These calculated values have been blurred a little, so none is exact

Task: estimate the approximate HSE06 result for Y on Hf's site next to Y on Hf's site in monoclinic HfO2 in P21/c.
Answer: (-1/0) defect level above the top of the valence band 0.85 eV

Task: estimate the approximate HSE06 result for a vacancy–gallium defect pair (V_O–Ga_Zr) in m-ZrO₂.
Answer: (-2/-1) defect level above the top of the valence band 5.03 eV